Surrogate-model predictions

## 4H-SiC in P63mc, Cl on C's site next to Ti on Si's site
estimated HSE06 results
pairing energy for (Cl_C-Ti_Si)^{•••} from Cl_C^{•••} + Ti_Si^{×} (positive = bound): 0.95 eV

## baddeleyite-type hafnium oxide, pair made of a vacancy on the oxygen sublattice and interstitial iron
surrogate HSE06 results
pairing energy for (V_O-Fe_i)^{••} from V_O^{•} + Fe_i^{•} (positive = bound): 1 eV

## wurtzite gallium nitride in P63mc, No. 186, pair made of a bromine atom occupying a nitrogen lattice site and a nickel atom occupying a gallium lattice site
surrogate HSE06 results
pairing energy for neutral pair from neutral constituents (positive = bound): 3.32 eV